La3Sc9Sn2S21 [P2_1/m, #11]; ML-r2SCAN+rVV10; hole mass 2.79 m_e
BaAl5 [Cmcm, #63], neutral vacant Ba site (Va_Ba), Ba-rich; ML-DFT-r2SCAN; formation energy 2.60 eV